Estimates for ideal, clean interfaces

HfSi2(010)/NiAs(10-10) was studied in ML-predicted r2SCAN+rVV10, where its work of interfacial separation equals 2.7 J/m^2.

Co2MnSi(111)/Nb4AlC3(0001) was studied in ML-predicted r2SCAN+rVV10, where its work of interfacial separation equals 4.6 J/m^2.

Within ML-predicted r2SCAN+rVV10, TiIr3(100)/SrRuO3(010) is found to have a work of interfacial separation of 5.03 J/m^2.

LaRh(001)/Hf5Ge3(10-10) was studied in ML-predicted r2SCAN+rVV10, where its work of interfacial separation equals 2.99 J/m^2.